PbHfO3/Ba0.5Ca0.5HfO3 on KTa0.75Nb0.25O3(001); an ML model of a dielectric-dependent hybrid with spin–orbit coupling (remark: this method failed a lab check); ΔE_v (PbHfO3 relative to Ba0.5Ca0.5HfO3) 1.12 eV
Sn5Sc2 [Pmmn, #59]; ML-DFT-r2SCAN; enthalpy of formation -0.40 eV/atom